Surrogate-model predictions

NiAl(110) (Pm-3m)/Si(110) (Fd-3m) stack by ML-predicted r2SCAN+rVV10 (remark: this method failed a lab check: work of separation) -> ideal work of separation 2.67 J m⁻²